Learned estimates of DFT results for real and hypothetical materials (not first-principles results)

## non-crystalline In–Ge–Te (2 at.% In, 29 at.% Ge and 69 at.% Te)
ML-r2SCAN with HSE06's shift results
remark: a learned potential made the glass; this method failed a lab check
estimated optical gap E_opt from Tauc extrapolation: 0.52 eV

## monoclinic CrMg2O5 in C2/m
ML-r²SCAN results
remark: without LO-TO splitting
highest-frequency Γ mode without LO–TO splitting: 1025 cm⁻¹

## monoclinic ordered GaTe1.5Se1.5Pd5 in C2/m, diffusion of interstitial Se, path: the easiest
ML-r2SCAN on a learned potential's paths results
migration energy barrier: 0.66 eV

## LaSm2Th4TaN8 in P4/mmm, (211) surface
ML-r²SCAN results
E_vac − EF: 2.32 eV

## cubic Ga17Pd6Sc6 in Fm-3m
ML-r²SCAN results
shear modulus of elasticity: 55 GPa

## triclinic C23F14Br2O in P-1
ML-r2SCAN+rVV10 results
hole effective mass: 6.8 m₀

## amorphous Ge88Sc12 oxynitride with 26% N
ML-HSE results
remark: a learned potential made the glass
estimated bandgap energy with band tails included: 3.64 eV

## film of a-BPO4 on GaN
ML-r2SCAN with hybrid band edges results
remark: a learned potential made the glass; this method failed a lab check
CBO (insulator relative to the semiconductor): 4.87 eV

## orthorhombic Ca3NaB8C12 in Pmm2
ML-r²SCAN results
shear modulus of elasticity: 88 GPa

## monoclinic InMn2As3Se8 in Pm, (010) facet, from the bulk band edges
ML-r²SCAN results
ionization potential (IP): 5.12 eV

## a-Al2O3/Re3Ca interface
ML-r²SCAN results
remark: a learned potential made the glass
unrelaxed work of adhesion: 2.19 J/m^2

## orthorhombic BeZnS2 in Pna2_1, Li replacing Zn (LiZn)
ML-r2SCAN+rVV10 with HSE06 band edges results
remark: further charges may be stable
(0/-1) level relative to the valence band maximum: 0.47 eV

## monolayer SnSe/NiSi2 (111) interface
ML-r2SCAN+rVV10 with HSE06 band edges results
remark: this method failed a lab check
Ec − EF at the interface: 0.82 eV

## film of a-Tm2O3 on GaSb
ML-r2SCAN with hybrid band edges, after melting in r2SCAN results
remark: this method failed a lab check; 4f levels left out
CBO (insulator relative to the semiconductor): 2.13 eV

## monoclinic Rh4GeAl3 in Pm
ML-r²SCAN results
plasma frequency: 4.18 eV

## amorphous SiO2/HfO2 gate stack with 50% Lu–50% Pa oxide dipole layer
ML-r²SCAN results
remark: a learned potential made the glass; this method failed a lab check; the HfO2 is largely crystalline
threshold voltage shift ΔVth: -0.093 V

## monoclinic MgY2Te4 in C2/m
ML-HSE results
estimated energy gap: 1.47 eV

## cubic GaPO4 in P-43m
ML-r²SCAN results
K0: 86 GPa

## monoclinic RaSi2Ag2SnS6 in Cm
ML-r²SCAN results
ε_elec from r2SCAN: 6.16

## hexagonal In3Ag2Zn in P6/mmm, (11-21) facet
ML-r²SCAN results
E_vac − EF: 4.12 eV

## rhombohedral SiMoO2 in R-3m
ML-r²SCAN results
K0: 184 GPa

## trigonal Tc2HgO8 in P-3m1
ML-r2SCAN+U results
αV/3 at 300 K: 18.1 ppm/°C

## Hf2Ni on a diamond (001) substrate
ML-r²SCAN results
specific interface energy γi: 2.76 J/m^2

## a-Al2O3/Tc3Ni interface, with 4.5 O/nm² at the interface
ML-r²SCAN results
remark: a learned potential made the glass
unrelaxed work of adhesion: 1.97 J/m^2

## amorphous Ge30As14S56
ML-r2SCAN+D3 results
remark: a learned potential made the glass
estimated electronic gap not counting tail states: 1.99 eV

## triclinic C16H20Mo6N6O22Ra in P-1
ML-r2SCAN+rVV10 results
heat of formation: -0.94 eV/atom

## cubic SrZrO3 (100)/monoclinic LaTaO4 (100) heterointerface
ML-r2SCAN+rVV10 with HSE06 band edges results
valence band offset of the film with respect to the substrate: 0.62 eV

## orthorhombic Ba2OF2 in Ibam
ML-r²SCAN results
heat of formation: -3.53 eV/atom

## orthorhombic W2PrLaBr2O8 in C222_1, (001) facet
ML-r²SCAN results
surface energy: 0.30 J/m^2

## AlAs/Ga0.6875Al0.3125As interface, strained to GaAs (001)
ML-HSE06 + SOC results
remark: this method failed a lab check
valence band offset of the first layer with respect to the second layer: -0.41 eV

## LuBiS3 in Pnma, temperature: 300
ML-r²SCAN results
lattice contribution to the thermal conductivity at 300 K (directional average, single isotope per element, r2SCAN + BTE): 1.86 W m⁻¹ K⁻¹

## tetragonal Sr2SeF2 in I4/mmm, T = 300 K
ML-r2SCAN+rVV10 results
phonon thermal conductivity of the isotopically pure crystal: 5.3 W m⁻¹ K⁻¹